Estimates from a network trained on simulations for possibly hypothetical materials (not first-principles results)

When rhombohedral Be2BiFO3 (space group R-3c, No. 167) is calculated with ML-DFT-r2SCAN, the electron band mass is 0.82 m₀.

When YSiNi5Ir (space group P4) is calculated with ML-DFT-r2SCAN, the enthalpy of formation is -0.43 eV atom⁻¹.

We ran ML-r²SCAN with hybrid band edges on the a-Si0.8Ca0.2O1.8/4H-SiC insulator-semiconductor interface (remark: a learned potential made the glass; this method failed a lab check) and found that its conduction band discontinuity (Si0.8Ca0.2O1.8 relative to 4H-SiC) is 2.58 eV.

We ran ML-r²SCAN with HSE06 band edges on C_P in orthorhombic MgP2Si (space group Pna21, No. 33) (growth conditions giving the lowest defect formation energy) (remark: further charges may be stable) and found that its formation energy for E_F in the middle of the band gap is 1.79 eV.

When monoclinic Ba3H4Li2O7V2 (space group C2/m, No. 12) is calculated with ML-DFT-r2SCAN, the static relative permittivity is 14.4.

When orthorhombic BaNiO5Tm2 (space group Immm, No. 71) is calculated with ML-GW (G₀W₀@r²SCAN) (remark: 4f levels left out), the predicted E_g is 3.48 eV.

We ran ML-r²SCAN with hybrid band edges on the a-ZnSe/4H-SiC insulator-semiconductor interface (remark: a learned potential made the glass; this method failed a lab check) and found that its conduction band discontinuity (ZnSe relative to 4H-SiC) is 0.03 eV.

When monoclinic CaGaGe5Mn6 (space group Cm, No. 8) is calculated with ML-DFT-r2SCAN, the B_0 is 71 GPa.